- Ag1 Cu3 O2 (R-3m, No. 166), H interstitial defect: ML-r²SCAN with HSE06 band edges (remark: further charges may be stable) (+1/0) defect level below the bottom of the conduction band 0.6 eV
- Ge1 O4 Pd1 (Cmmm, No. 65), Ge antisite on the Pd site: ML-r²SCAN with HSE06 band edges (remark: further charges may be stable) (+1/0) defect level below the bottom of the conduction band 1.3 eV
- SrZn2Sb2 (P-3m1), Zn on Sb's site: ML-HSE06 hybrid DFT (remark: further charges may be stable) (+1/0) defect level below the bottom of the conduction band 0.2 eV
- In7Si11As4N7 (R3), Sn on In's site: ML-HSE06 hybrid DFT (remark: further charges may be stable) (+1/0) defect level below the bottom of the conduction band 0.0 eV
- Ga3AlO6 (P-1), Si on Al's site: ML-HSE06 hybrid DFT (remark: further charges may be stable) (+1/0) defect level below the bottom of the conduction band 0.0 eV
- In1 Si1 Te3 (P-31m, No. 162), Sb on the Te site: ML-r²SCAN+rVV10 with HSE06 band edges (remark: further charges may be stable) (+1/0) defect level below the bottom of the conduction band 0.7 eV
- strontium trisulfide (P-42₁m, No. 113), H interstitial defect: ML-HSE06 hybrid DFT (remark: further charges may be stable) (+1/0) defect level below the bottom of the conduction band 1.7 eV
- B1 C2 N3 (R-3, No. 148), missing N atom: ML-DD-RSH-CAM (remark: further charges may be stable) (+1/0) defect level below the bottom of the conduction band 3.8 eV
- As2 Cs1 Se3 (Pnma, No. 62), Sb on the Se site: ML-r²SCAN+rVV10 with HSE06 band edges (remark: further charges may be stable) (+1/0) defect level below the bottom of the conduction band 1.3 eV
- Ga1 Sb1 Se1 (Pbam, No. 55), F on the Se site: ML-DD-RSH-CAM (remark: further charges may be stable) (+1/0) defect level below the bottom of the conduction band 0.8 eV
- ZrO2 (P21/c), Mg on Zr's site: ML-HSE06 hybrid DFT (remark: further charges may be stable) (+1/0) defect level below the bottom of the conduction band 4.4 eV
- Br1 Hf1 Lu1 O3 (P2₁/c, No. 14), Nb on the Br site: ML-HSE06 hybrid DFT (remark: further charges may be stable) (+1/0) defect level below the bottom of the conduction band 2.4 eV
- RhAs2 (P21/c), N on As's site: ML-HSE06 hybrid DFT (remark: further charges may be stable) (+1/0) defect level below the bottom of the conduction band 0.4 eV
- Ba1 Cu1 Se3 Y1 (Cmcm, No. 63), B on the Cu site: ML-HSE06 hybrid DFT (remark: further charges may be stable) (+1/0) defect level below the bottom of the conduction band 0.5 eV
- B1 Rb1 S3 (P2₁/c, No. 14), P on the S site: ML-r²SCAN with HSE06 band edges (remark: further charges may be stable) (+1/0) defect level below the bottom of the conduction band 2.6 eV
- BaSb2O6 (P-31m), Te on Sb's site: ML-HSE06 hybrid DFT (remark: further charges may be stable) (+1/0) defect level below the bottom of the conduction band 1.2 eV